ML estimates for possibly hypothetical materials (not simulated directly):

- Sn3As2Se6 (space group #147): ML-r2SCAN+rVV10 estimated smallest same-k valence-to-conduction gap with SOC 0.45 eV
- ordered In0.5Al0.5P (11-20) (space group #160), from the bulk band edges: ML-r2SCAN EA 3.72 eV
- ordered Al0.5InGa0.5Zn3N4 (space group #4): ML-r2SCAN cohesive energy per atom 3.66 eV per atom
- pentatungsten trisilicide (101) (W5Si3 structure)–gallium(010) interface: ML-r2SCAN+rVV10 interfacial distance 1.67 Å